Machine-learning estimates, not calculations

w-AlN, Mg_Al–Fe_Al center; surrogate HSE06 (remark: shallow levels aren't counted); double acceptor level (2−/1−) above Ev: 3.98 eV